Estimates, from a fitted model

Columns: ML-estimated lattice constant a [ångströms]; ML-estimated highest optical phonon frequency [cm^-1]; ML-estimated modulus of compression [gigapascals]; ML-estimated coefficient of thermal conductivity [W/(m K)]
P-62m Ho6FeGe2 8.43, 200, 66, 1.38
I4/mmm SrCo1.98Ni0.02As2 3.949, 270, 65, 12.7
P4/mbm Ni5.26B2Mo2.74 9.46, 550, 260, 16.9
I4/mmm Ag2BaSe2 4.529, 160, 47, 0.62
Fm-3m ZrO12 8.74, 1500, 20, 1.87
Fd-3m PtFe0.66Au0.34V4O8 9.91, 740, 190, 3.09
Fm-3m SmS12 12.71, 550, 14, 1.24
P-3m1 GdAl2Si1.68Ge0.32 4.218, 390, 77, 22.6
Fd-3m GdGe20Ir2 10.21, 290, 90, 6.7
P6_3mc AuAlNd 6.57, 260, 90, 9.2
Fm-3m LaLi2Pb 7.09, 300, 43, 11.4
P-62m SrSiRh 5.090, 380, 52, 20.1
R-3m Nd0.9Y0.1 4.891, 130, 34, 9.0
P6_3cm Na8SiO6 7.76, 780, 54, 2.62
Fm-3m OCu2Ge 5.382, 440, 79, 12.5
P-62m YTlPt 7.57, 170, 110, 10.7
Fm-3m AlAsF6 7.98, 720, 21, 2.06
R3 Co2.38Sc0.62SbO6 6.077, 720, 180, 3.80
P63mc Si3Mn 6.087, 480, 140, 9.2
Fm-3m Cu0.95Ca0.05O 6.55, 560, 160, 4.60
I4/m Ba3Fe2SeO9 5.656, 740, 120, 2.68
Pm-3m Cs0.6Na0.4H 5.150, 640, 12, 1.26
P-62m Zr6FeS2 7.49, 310, 130, 9.1
P4/nmm LaCuAs2 4.083, 200, 90, 14.0
P4/nmm EuAgOF 3.935, 370, 80, 1.96
P6_3/mmc Mo2TiZnC2 3.074, 690, 210, 14.4
P6_3mc Ga0.9Al0.1N 3.464, 740, 200, 31.1
Fm-3m K6VBr8 11.62, 180, 16, 0.90
Pm-3m Cu0.49Co0.51Pt3 3.911, 220, 250, 48.0
Im-3 YbOs4Sb12 9.49, 230, 110, 2.07
P-6 Sm2Co3Ga9P7 7.60, 370, 100, 5.8
P41212 CdMg2S3 4.961, 360, 58, 3.76